Values estimated by a neural network for real and hypothetical materials (not calculations):

Compound, Method, Remark, Result
junction between In0.25Al0.3125Ga0.4375N and GaN on AlN(0001), ML-HSE06 with spin–orbit coupling, this method failed a lab check, VBO (In0.25Al0.3125Ga0.4375N relative to GaN) 0.10 eV
junction between Al0.6875Ga0.3125As0.3125Sb0.6875 and In0.125Al0.875As0.125Sb0.875 on InAs(110), ML-HSE06 with spin–orbit coupling, this method failed a lab check, VBO (Al0.6875Ga0.3125As0.3125Sb0.6875 relative to In0.125Al0.875As0.125Sb0.875) -0.01 eV